Estimates, from a fitted model

# ML-estimated dielectric constant; ML-estimated bulk modulus K [gigapascals]
Ho2Bi4C3O15, 35 100
S9Se4Zn13, 9 74
Ba2MgGe2S7, 9 40
BaZr(TiO3)3, 41 130
Ti3HfGa3Nb3O20, 32 200
Rb0.96K0.04Cl (Fm-3m), 4.9 17
Y3ClO4, 11 110
AgAs2NbO8, 19 54
S0.25Te0.75, 28 19
Ca3NdNb3O12, 29 130
Dy6Er2Bi2O15, 22 130
NaLaGeO4 (Pnma), 12 80
Ca9Er2GeBi6O23, 22 76
Sr3H2IPO8, 9 61
EuInO3, 17 170
Sr6Y2Ga4O15, 13 100
Ba2Tb0.75Ce0.018Eu0.25NbO6.036, 41 140
Zn2TaInO6 (R3), 20 180
Bi0.84Sr0.16FeO2.925 (R3c), 46 120
GdH6IO4, 7.5 31
Sr4NdB3S10 (Cm), 11 42
Ba0.75Cd0.25ZrS3, 42 65
Na3Al3CuS2O13, 5.9 62
Be2Ag6W3S14, 7.7 27
YGaCuO4, 13 140
Zn2S3O8, 8 36
CaAg2GeO4, 11 90
CrFeCa4O8, 16 130
B3Ba4O10Sm, 12 75
NbPO4, 14 60
Ba0.68Ca0.32TiO3, 470 130
Li2MnTiO4, 19 130